# Output of a DFT surrogate for known or invented materials (not first-principles results)

We ran ML-r2SCAN+U on the (111) face of F6LiRb2V in No. 225 and found that its filled surface states above valence top is 0.18 eV.